Estimates from a network trained on simulations for known or invented materials (not simulated directly)

We ran ML-r2SCAN+rVV10 on Ga5Ge21As32P (space group Amm2) and found that its isotope-pure κph at T = 300 K, averaged over directions (BTE, r2SCAN) is 16.0 W m-1 K-1.